Machine-learning estimates, not calculations

{"compound": "α-Al2O3", "space_group": "No. 167", "system": "C_Al-Li_Al associate", "method": "ML-estimated DFT-HSE06", "binding energy of the complex for (C_Al–Li_Al)⁻⁵ from C_Al⁻³ + Li_Al⁻² (positive means attraction) [eV]": -1.63}